A fitted model's guesses for real and hypothetical materials

Pb(001)/Y2SiO5(001) stack by ML-r2SCAN+rVV10 (remark: this method failed a lab check) -> interface separation energy 0.52 J/m2
monoclinic K2LiVO4 (P2_1/c) by ML-r²SCAN -> rigidity modulus 17.6 GPa
Sc (P6/mmm), dilute Ba solute by ML-r²SCAN -> ΔH_sol (elemental solute reference) 1.97 eV
orthorhombic V2Co6Si2H3 (130) (Cmcm) by ML-r²SCAN -> E_vac − E_F 4.60 eV